Within ML-HSE06 with spin–orbit coupling, the SiGe (Ge content 25%)/InGaAs (In content 18.75%) heterojunction (substrate: Si(001)) (remark: this method failed a lab check) is found to have a conduction band step from the first layer to the second layer of 0.16 eV.